Formula & Symmetry & Theory & Phonon-limited resistivity at 300 K [μΩ cm] \\
\hline
Sr4P5 (strontium phosphide) & I4/m & ML-r2SCAN meta-GGA & 94 \\
Y4Rb2O (yttrium rubidium oxide) & Amm2 & ML-GGA-PBEsol & 94 \\
Cs3InO (cesium indium oxide) & Ibam & ML-GGA-PBEsol & 67 \\
AlIrPt6Au3 intermetallic & I4mm & ML-r2SCAN meta-GGA & 22 \\
Cr3Si-type Nb3Rh & - & ML-PBEsol + SOC & 36 \\
La15Al9Pd2Rh4 intermetallic & Cmcm & ML-r2SCAN meta-GGA & 244 \\
C15Cr3Ta5W3Zr10 & P4/nmm & ML-r2SCAN meta-GGA & 34 \\
ErCa2In intermetallic & Fm-3m & ML-r2SCAN meta-GGA & 56 \\
Ho3Cu4Sn4 intermetallic & C2/m & ML-r2SCAN meta-GGA & 22 \\
As24Ca9Ga31Pt3Sb8W & P3 & ML-r2SCAN meta-GGA & 128 \\
Ir2Te (iridium telluride) & P63/mmc & ML-PBEsol + SOC & 34 \\
Ni7Si (nickel silicide) & Fm-3m & ML-GGA-PBEsol & 10 \\